Estimates, from a fitted model

Columns: ML-estimated highest zone-center phonon frequency [cm⁻¹]; ML-estimated volume per atom [Å³]; ML-estimated Young's modulus [GPa]; ML-estimated heat of formation [eV per atom]
TlAgF$_{3}$ 392 16.3 27.9 -1.6
Tm$_{0.5}$Y$_{0.5}$AsO$_{4}$ 906 12.9 154 -2.7
Ti$_{0.2}$Hf$_{0.8}$Ni$_{2}$ 300 13.5 214 -0.48
Sr$_{2}$SiSe$_{4}$ 431 28 44.6 -1.6
Ni$_{0.96}$Cu$_{0.04}$O 450 9.1 222 -1.2
Hg$_{0.04}$Zn$_{0.96}$In$_{2}$Te$_{4}$ 182 33 43.0 -0.46
Li0.08Ag0.32CoO2 702 10.5 116 -1.1
Ca$_{2}$MgWO$_{5.92}$S$_{0.08}$ 844 11.7 200 -3.0
V3Bi (space group Pm-3n) 291 15.8 156 -0.07
RbSn$_{2}$Au 174 32 32.0 -0.30
Cs$_{7}$Pd$_{2}$Au$_{3}$I$_{24}$ 208 42 15.1 -0.77
Gd$_{3}$Mn$_{4}$O$_{12}$(IO$_{3}$) 758 12.2 156 -2.5
SmSc0.95V0.05AsO0.9F0.1 478 18.6 124 -2.5
RbAgO$_{2}$ 637 20 37.3 -0.8
MnTa3O6 713 11.7 213 -2.6
Cs$_{3}$Cd$_{2}$Br$_{9}$ 204 35 17.5 -1.5
Na$_{3}$LiIr$_{2}$O$_{6}$ 635 10.9 105 -1.5
FeGa(BSe$_{3}$)$_{2}$ 723 21 59 -0.44
GdSClO$_{3}$ 980 17.1 56 -2.4
Ag$_{0.25}$Hg$_{0.75}$I 169 36 17.3 -0.32
K$_{2}$ZnC$_{4}$B$_{4}$ 1225 12.0 184 -0.19
Mn$_{1.96}$Mg$_{0.04}$GeO$_{4}$ 762 11.8 133 -2.1
titanium tritelluride 254 26 48.6 -0.64
RbClF$_{6}$ 672 15.5 20.1 -1.3
Nb$_{3}$CrO$_{9}$ 895 11.6 213 -2.8
Sr19GeC3N18 1514 19.2 61 -0.8
MnSe0.94S0.06 248 23 43.9 -0.8
Sm$_{2}$B$_{2}$MoO$_{9}$ (space group P$\bar{1}$) 1344 12.1 133 -3.0
KNiF2.88Cl0.12 485 13.5 98 -2.6
HfSe 207 19.1 202 -1.3
NaZnGeO$_{6}$ 878 11.7 104 -1.3
Li2MnF4 582 11.1 73 -3.1